Estimated by a model fitted to DFT

Crystal, Space group, Case, Theory, Remark, Result
SnO2, -, "0 state of Fe_Sn with a neighbouring V_Sn, rutile", ML-estimated r2SCAN, -, rate-limiting migration barrier 3.18 eV
"Hf0.5Zr0.5O2 in hafnia's polar orthorhombic form, with Hf and Zr in alternate (001) planes", -, nearest-neighbour configuration of Sr at a site normally held by Hf and one Ti atom in place of a host Hf atom, ML-estimated HSE06, shallow levels aren't counted, position of the 0/-2 level above the VBM 1.36 eV
diamond-cubic Ge, Fd-3m, nearest-neighbor pair of interstitial chlorine and arsenic replacing a germanium atom, surrogate HSE06, shallow levels aren't counted, transition level above valence band (+1/0) 0.33 eV
cubic BN, -, nearest-neighbour configuration of a single Ti atom replacing B and substitutional F on the N site, ML-estimated HSE06, -, defect-pair binding energy for F_N(+1) + Ti_B(+1) → F_N–Ti_B(+2) 0.79 eV
c-In2O3, -, Cd on In's site next to interstitial Co, ML-estimated HSE06, shallow levels aren't counted, transition level above valence band (+1/0) 2.44 eV
NiSi, Pnma, "germanium migration by the vacancy mechanism, orthorhombic, on Ni's site, paired with a vacancy of Ni", ML-r2SCAN, -, long-range migration barrier 2.35 eV
wurtzite GaN, -, nearest-neighbour pair of the As-on-N substitution and the Na_Ga substitutional defect, ML-HSE06, -, binding energy (positive if they attract) (between neutral defects) 1.5 eV
Sc2O3, Ia-3, "Cu_Sc bound to a nearest-neighbour Sc vacancy [-5], bixbyite", estimated HSE06, -, energy barrier for diffusion (excluding formation) 2.14 eV
molybdenite (MoS2), P6_3/mmc, molybdenum-site rhenium paired with an interstitial vanadium atom, surrogate HSE06, -, pairing energy for Re_{Mo}^0 + vanadium_{i}^+1 -> (Re_{Mo}–vanadium_{i})^+1 (positive if bound) 0.34 eV
monoclinic ZrO2, -, nearest-neighbour configuration of one Hf atom in place of a host Zr atom and interstitial Na, ML-estimated HSE06, -, binding energy of the +1 complex 0.03 eV
InGaZnO4, P2/m, "Nb-on-In substitution in the first coordination shell of Nb on the Ga sublattice, an ordered alloy", ML-estimated HSE06, -, binding energy (positive if they attract) (between neutral defects) -0.81 eV
"zircon, ZrSiO4", -, "Cu atom at an interstitial site paired with an extra, interstitial Ni atom", ML-HSE06, -, defect-pair binding energy for Cu_i(+2) + Ni_i(+3) → Cu_i–Ni_i(+5) -1.61 eV
4H-SiC, P63mc, Al on the Si sublattice paired with a single Cl interstitial at nearest-neighbour distance, ML-predicted HSE06, -, stabilization energy of the pair in Al_Si(-1) + Cl_i(+1) → Al_Si–Cl_i(0) 0.98 eV
polar orthorhombic HfO2, -, B on Hf's site next to Ta on Hf's site, ML-HSE06, shallow levels aren't counted, transition level above valence band (+1/0) 1 eV
WS2, P63/mmc, "+1 state of Li in interstitial configuration, bulk 2H", surrogate r2SCAN, -, rate-limiting migration barrier 0.63 eV
SiGe, -, "Cr_i carrying total charge +3, ordered zinc-blende", surrogate r2SCAN, -, rate-limiting migration barrier 1.3 eV